ML-r²SCAN predicts that LaGaN₂ in Pmc2₁ (at 300 K) has a lattice thermal conductivity of 6.3 W/m-K.
ML-r²SCAN+U gives AgMnAsO4 in Pnma (at 300 K) a lattice thermal conductivity of 1.47 W/m-K.